Learned estimates of DFT results for real and hypothetical materials

Calculations on the LaAl0.5Y0.5O3/BaSn0.5Ge0.5O3 heterojunction, pseudomorphic on SrZrO3(001) with an ML model of a dielectric-dependent hybrid+SOC (remark: this method failed a lab check) yield a conduction-band edge of BaSn0.5Ge0.5O3 above that of LaAl0.5Y0.5O3 of -4.04 eV.

Calculations on La0.5Bi0.5ScO3/LaSc0.75Y0.25O3 on NaTaO3(001) with an ML model of a dielectric-dependent hybrid+SOC (remark: this method failed a lab check) yield a conduction-band edge of LaSc0.75Y0.25O3 above that of La0.5Bi0.5ScO3 of 1.79 eV.

With an ML model of a dielectric-dependent hybrid+SOC, we obtain for the β-(Al0.375Ga0.625)2O3/β-(Al0.75Ga0.25)2O3 heterojunction, pseudomorphic on β-AlIn0.25Ga0.75O3(−201) (remark: this method failed a lab check) a conduction-band edge of β-Al1.5Ga0.5O3 above that of β-Al0.75Ga1.25O3 of 0.64 eV.

Calculations on the SrHfO3/Ba0.5Ca0.5ZrO3 heterojunction, pseudomorphic on K0.5Na0.5TaO3(001) with an ML model of a dielectric-dependent hybrid+SOC (remark: this method failed a lab check) yield a conduction-band edge of Ba0.5Ca0.5ZrO3 above that of SrHfO3 of -0.78 eV.

Calculations on LaAl0.25Y0.75O3/PbTiO3 on PrScO3(001) with an ML model of a dielectric-dependent hybrid+SOC (remark: this method failed a lab check) yield a conduction-band edge of PbTiO3 above that of LaAl0.25Y0.75O3 of -3.27 eV.

With an ML model of a dielectric-dependent hybrid+SOC, we obtain for KTa0.5Nb0.5O3/NaSbO3 on AgTa0.25Sb0.75O3(001) (remark: this method failed a lab check) a conduction-band edge of NaSbO3 above that of KTa0.5Nb0.5O3 of -0.70 eV.

With an ML model of a dielectric-dependent hybrid+SOC, we obtain for the La0.5Bi0.5Ga0.5In0.5O3/LaAlO3 heterojunction, pseudomorphic on K0.5Na0.5NbO3(001) (remark: this method failed a lab check) a conduction-band edge of LaAlO3 above that of La0.5Bi0.5Ga0.5In0.5O3 of 0.69 eV.

With an ML model of a dielectric-dependent hybrid+SOC, we obtain for the KTaO3/BaTi0.75Ge0.25O3 heterojunction, pseudomorphic on NaNbO3(001) (remark: this method failed a lab check) a conduction-band edge of BaTi0.75Ge0.25O3 above that of KTaO3 of 0.00 eV.

Calculations on the β-Al0.75In0.5Ga0.75O3/β-(Al0.25Ga0.75)2O3 heterojunction, pseudomorphic on β-Al1.5Ga0.5O3(010) with an ML model of a dielectric-dependent hybrid+SOC (remark: this method failed a lab check) yield a conduction-band edge of β-Al0.5Ga1.5O3 above that of β-Al0.75In0.5Ga0.75O3 of 0.70 eV.

With an ML model of a dielectric-dependent hybrid+SOC, we obtain for KTa0.25Nb0.75O3/Ba0.5Ca0.5Hf0.75Ge0.25O3 on BaTiO3(001) (remark: this method failed a lab check) a conduction-band edge of Ba0.5Ca0.5Hf0.75Ge0.25O3 above that of KTa0.25Nb0.75O3 of 2.98 eV.

With an ML model of a dielectric-dependent hybrid+SOC, we obtain for the K0.5Na0.5Ta0.5Nb0.5O3/YGa0.25Lu0.75O3 heterojunction, pseudomorphic on SrTiO3(001) (remark: this method failed a lab check) a conduction-band edge of YGa0.25Lu0.75O3 above that of K0.5Na0.5Ta0.5Nb0.5O3 of 3.07 eV.

With an ML model of a dielectric-dependent hybrid+SOC, we obtain for the K0.5Ag0.5NbO3/CaHfO3 heterojunction, pseudomorphic on KNbO3(001) (remark: this method failed a lab check) a conduction-band edge of CaHfO3 above that of K0.5Ag0.5NbO3 of 3.24 eV.

Calculations on the YScO3/CaTiO3 heterojunction, pseudomorphic on AgNbO3(001) with an ML model of a dielectric-dependent hybrid+SOC (remark: this method failed a lab check) yield a conduction-band edge of CaTiO3 above that of YScO3 of -2.91 eV.

With an ML model of a dielectric-dependent hybrid+SOC, we obtain for LaSc0.25In0.75O3/AgTaO3 on PbSnO3(001) (remark: this method failed a lab check) a conduction-band edge of AgTaO3 above that of LaSc0.25In0.75O3 of -1.75 eV.

With an ML model of a dielectric-dependent hybrid+SOC, we obtain for the β-(In0.125Ga0.875)2O3/β-(In0.25Ga0.75)2O3 heterojunction, pseudomorphic on β-Al0.75Ga1.25O3(001) (remark: this method failed a lab check) a conduction-band edge of β-In0.5Ga1.5O3 above that of β-In0.25Ga1.75O3 of -0.21 eV.

Calculations on the NaNbO3/Sr0.5Pb0.5SnO3 heterojunction, pseudomorphic on SrSnO3(001) with an ML model of a dielectric-dependent hybrid+SOC (remark: this method failed a lab check) yield a conduction-band edge of Sr0.5Pb0.5SnO3 above that of NaNbO3 of 0.56 eV.

Calculations on β-Al1.5In0.5O3/β-Al0.75In0.5Ga0.75O3 on β-Al1.25Ga0.75O3(001) with an ML model of a dielectric-dependent hybrid+SOC (remark: this method failed a lab check) yield a conduction-band edge of β-Al0.75In0.5Ga0.75O3 above that of β-Al1.5In0.5O3 of -0.82 eV.

Calculations on the β-Al0.75In0.25GaO3/β-Al0.5In0.25Ga1.25O3 heterojunction, pseudomorphic on β-Al1.25Ga0.75O3(010) with an ML model of a dielectric-dependent hybrid+SOC (remark: this method failed a lab check) yield a conduction-band edge of β-Al0.5In0.25Ga1.25O3 above that of β-Al0.75In0.25GaO3 of -0.30 eV.

With an ML model of a dielectric-dependent hybrid+SOC, we obtain for the BaTiO3/NaTaO3 heterojunction, pseudomorphic on AgNbO3(001) (remark: this method failed a lab check) a conduction-band edge of NaTaO3 above that of BaTiO3 of 0.52 eV.

With an ML model of a dielectric-dependent hybrid+SOC, we obtain for the NaSbO3/CaZr0.5Ti0.5O3 heterojunction, pseudomorphic on BiAl0.75Sc0.25O3(001) (remark: this method failed a lab check) a conduction-band edge of CaZr0.5Ti0.5O3 above that of NaSbO3 of 1.90 eV.

Calculations on the PbHf0.25Sn0.75O3/BaTiO3 heterojunction, pseudomorphic on LaLu0.75Y0.25O3(001) with an ML model of a dielectric-dependent hybrid+SOC (remark: this method failed a lab check) yield a conduction-band edge of BaTiO3 above that of PbHf0.25Sn0.75O3 of -0.64 eV.

With an ML model of a dielectric-dependent hybrid+SOC, we obtain for the La0.5Y0.5LuO3/SrSnO3 heterojunction, pseudomorphic on BaSn0.5Ti0.5O3(001) (remark: this method failed a lab check) a conduction-band edge of SrSnO3 above that of La0.5Y0.5LuO3 of -3.36 eV.

Calculations on β-Ga2O3/β-Al1.5In0.5O3 on β-In0.5Ga1.5O3(010) with an ML model of a dielectric-dependent hybrid+SOC (remark: this method failed a lab check) yield a conduction-band edge of β-Al1.5In0.5O3 above that of β-Ga2O3 of 0.89 eV.

With an ML model of a dielectric-dependent hybrid+SOC, we obtain for the Sr0.5Pb0.5Hf0.5Ti0.5O3/BaSn0.25Ti0.75O3 heterojunction, pseudomorphic on PbHfO3(001) (remark: this method failed a lab check) a conduction-band edge of BaSn0.25Ti0.75O3 above that of Sr0.5Pb0.5Hf0.5Ti0.5O3 of -0.87 eV.